Rough figures, taken from calculations and perturbed at random

approximate r2SCAN gives Ge atom at an interstitial site carrying total charge +2 in Y3Al5O12 (garnet) an activation energy for migration (along [1 1 -1]) of 1.07 eV. approximate r2SCAN predicts that the Cu_W–V_W complex in W (space group Im-3m) (bcc) has a migration barrier (in all three dimensions) of 1.84 eV. approximate r2SCAN predicts that interstitial Ge atoms in charge state 0 in MgO (rock-salt) has a long-range migration barrier (within the (1 1 1) plane) of 0.18 eV. approximate r2SCAN predicts that migration of interstitial P in Cu2O (space group Pn-3m) (cuprite, charge -1) (remark: 1 of the search's elastic bands or relaxations gave no result, which could hide a lower path; In r2SCAN the search met a form with two or more host atoms on other elements' sites, 1.6 eV under the path's top; The lowest form's or the saddle's largest moves, in the smaller cell and then in HSE06, add up to over 0.8 Å, so HSE06's value is less sure) has a migration barrier (in all three dimensions) of 1.79 eV.